Note: every value here is a machine-learned estimate of the named method's result; none was calculated or measured. Some random noise has been added.

For the Ni(001)/TiO2-terminated SrTiO3(001) interface after the addition of a sheet density of 1.3e15 N atoms per cm² (remark: not checked against measurements), surrogate r²SCAN gives the relaxed work of adhesion as 0.2 J m⁻².
Applied to the interface between Cr(110) and B-terminated ScB2(11-21) containing 9.5 atoms of Cr per square nanometre (remark: not checked against measurements), surrogate r²SCAN gives the work of adhesion (energy per area to part the interface into relaxed surfaces, leaving the impurity where the energy is lower) as 4.3 J m⁻².
[surrogate r²SCAN] The interface segregation energy (lowest-energy interface site minus semiconductor bulk site) for an extra Sc atom between lattice sites at the buried interface of CoSi2-covered SiGe(110) (remark: an idealized interface) is about -3.1 eV.
What does surrogate HSE06 give for the defect binding energy (pair and separate parts all uncharged, positive means bound) of O on the Mo sublattice paired with Si substituting for Te at nearest-neighbour distance in 1L-MoTe2? about 1.75 eV.
In the surrogate HSE06 description of Re on Zn's site next to interstitial Mn in wurtzite ZnO (P63mc), the pair binding energy (energy cost of separating the pair) for neutral pair from neutral constituents is 3.0 eV.
Evaluating the association energy (isolated defects minus complex) for neutral pair from neutral constituents for the complex formed by a Ga-on-Ge substitution and the F interstitial in zinc-blende Si$_{0.5}$Ge$_{0.5}$ (an ordered alloy) with surrogate HSE06 gives 1.1 eV.
For an adsorbed Ta atom next to a single O adatom in 1L-MoTe2, the surrogate HSE06 defect binding energy (pair and separate parts all uncharged, positive means bound) is 1.3 eV.
System: a beryllium-for-germanium substitution next to an arsenic-for-germanium substitution in zinc-blende SiGe (chemically ordered alloy); functional: surrogate HSE06; binding energy (positive if they attract) (between neutral defects): 1.26 eV.
Based on surrogate HSE06, the binding energy (positive if they attract) (between neutral defects) for the Mn-C pair (Mn_i–C_i) in diamond-cubic Ge is estimated at about 2.5 eV.
The surrogate HSE06 prediction for the binding energy (positive if they attract) (between neutral defects) of a substitutional Hf dopant adjacent to interstitial Ag (Hf<sub>Si</sub>–Ag<sub>i</sub>) in silicon is about 2.01 eV.
With the surrogate HSE06 functional, the binding energy (separated minus paired, all defects neutral) for a pair of adjacent defects in 1L-MoS2 comprising H on the S sublattice and a single C adatom works out to 2.54 eV.
According to surrogate r2SCAN+rVV10, the impurity-modified work of separation for La2O3(0001) covered first with 5.6 atoms of C per square nanometre and then with Mo(110) (remark: this method failed a lab check: a work of adhesion's change between two substrates) equals 1.5 J m⁻².
In the case of the nearest-neighbour configuration of the Cr adatom and C occupying one S site in 1L-WS2, the pair stabilization energy (energy saved by combining two neutral defects into a neutral complex) from surrogate HSE06 is 3.5 eV.
In the case of interstitial Hf added to a vacancy whose nearest neighbours include one C in Si-I, the neutral-interstitial binding energy from surrogate HSE06 is 4.9 eV.
The surrogate r²SCAN value of the segregation energy (dopant energy at the best interface site minus that inside the semiconductor) for a single Mg atom replacing Si located at the SiGe(110)/Hf5Ge3 boundary (remark: an idealized interface) is about -1.98 eV.
Question: For a P_Si-Nb_i pair in β-Si3N4, what is the binding energy (isolated defects minus complex) for neutral defects in surrogate HSE06? Answer: 1.3 eV.
If surrogate r²SCAN is used for the Ir(001)/TiO2-terminated BaTiO3(001) junction incorporating Zr at 3.2 atoms per nm² (remark: not checked against measurements), the resulting impurity-modified work of separation is about 2.16 J m⁻².
When a monovacancy with one Bi and one N substituted in its first shell in diamond-cubic germanium (Fd3̄m, No. 227) is treated with surrogate HSE06, the cluster binding energy (isolated neutral vacancy and dopants minus the neutral cluster) is 3.5 eV.
